Estimated by a model fitted to DFT

At the surrogate r²SCAN+rVV10 level, Fm-3m YH2(110) on Pm-3m RuAl(100) shows a work of separation (WoS) of 3.3 J m⁻².